These calculated values have been blurred a little, so none is exact

1. anatase TiO2 (I41/amd), V_O defect next to one Y atom in place of a host Ti atom: approximate HSE06 (remark: Y_Ti–v_O(+1) is lower with its parts further apart) transition level above valence band (+2/+1) 1.13 eV
2. β-Si3N4 (P63/m), Al_Si-B_Si pair: approximate HSE06 0/-1 ionization level above the VBM 0.77 eV
3. 3C-SiC (F-43m), B_C-B_C complex: approximate HSE06 (remark: at or just beyond a band edge in HSE06) ε(+4/+1) referenced to the valence band edge 0.08 eV
4. rhombohedral perovskite LaAlO3, Mg on Al's site next to a vacancy of La: approximate HSE06 (remark: the host may rearrange around Mg_Al–v_La(+1); a lower state of Mg_Al–v_La(+1) may be missing; the host may rearrange around Mg_Al–v_La(0)) +1/0 level relative to the VBM 0.44 eV
5. HfZrO4 (Pc), W on Hf's site next to interstitial O, an ordered alloy: approximate HSE06 +2/0 ionization level above the VBM 2.21 eV
6. monoclinic ZrO2, N-on-O substitution with the Hf_Zr substitutional defect as its nearest neighbour: approximate HSE06 +2/-1 ionization level above the VBM 2.26 eV
7. wurtzite AlN (P63mc), first-neighbour pair formed by the C-on-N substitution and a vacancy on the N sublattice: approximate HSE06 +3/+2 thermodynamic level (from VBM) -0.36 eV
8. α-Al2O3, nearest-neighbor pair of a H interstitial and C substituting for O: approximate HSE06 energy of the +1/0 transition above the valence band top 2.71 eV
9. β-Ga2O3 (C2/m), vacancy on the O sublattice as a nearest neighbour of a single C atom replacing O: approximate HSE06 transition level above valence band (+2/0) 3.16 eV
10. cuprite (Cu2O), Cl_O-Mg_Cu pair: approximate HSE06 (remark: Cl_O–Mg_Cu(0) can rearrange into a lower defect; Cl_O–Mg_Cu can rearrange into a lower defect) 0/-1 ionization level above the VBM 1.16 eV
11. diamond cubic Si (Fd-3m), Te on the Si sublattice directly beside Au at a site normally held by Si: approximate HSE06 (remark: at or just beyond a band edge in HSE06) ε(+2/+1) above the valence band maximum -0.14 eV
12. ZrSiO4 (I41/amd), hydrogen atom at an interstitial site beside a missing zirconium atom: approximate HSE06 ε(-1/-3) referenced to the valence band edge 2.05 eV
13. wurtzite GaN (P63mc), Fe_Ga-Li_Ga complex: approximate HSE06 0/-1 ionization level above the VBM 0.56 eV
14. rutile SnO2 (P42/mnm), nearest-neighbour configuration of one N atom in place of a host O atom and Zn at a site normally held by Sn: approximate HSE06 position of the +3/+2 level above the VBM 1.75 eV
15. m-HfO2, Mg on Hf's site next to S on O's site: approximate HSE06 (remark: Mg_Hf–S_O(+4) may not be converged) transition level above valence band (+4/+2) 1.12 eV
16. hexagonal La2O3 (P-3m1), single La vacancy and substitutional Ge on the La site on neighbouring sites: approximate HSE06 (remark: the host may rearrange around Ge_La–v_La(-4); Ge_La–v_La(-4) may not be converged; Ge_La–v_La can rearrange into a lower defect) E(-2/-4) − E_VBM 3.91 eV